# Predictions of a model fitted to DFT for known or invented materials (not simulated directly)

According to ML-r2SCAN+rVV10 with HSE06 band edges, the point defect As$_{Ge}$ in GeS$_{2}$ [I4$_{1}$/acd] (remark: further charges may be stable) has an E(0/-) - E$_{VBM}$ of 2.08 eV.